Rough figures, taken from calculations and perturbed at random

According to approximate HSE06, Sc incorporated on the Si sublattice adjacent to vanadium incorporated on the Si sublattice in 4H-CSi has a binding energy (positive if they attract) (Sc_Si(-1) + vanadium_Si(0) → Sc_Si–vanadium_Si(-1)) of 0.11 eV.
According to approximate r2SCAN, Ag migration by the interstitial mechanism in HfZrO4 (Pc) (ordered ferroelectric, charge +1) has a migration barrier (along [1 0 0]) of 1.4 eV.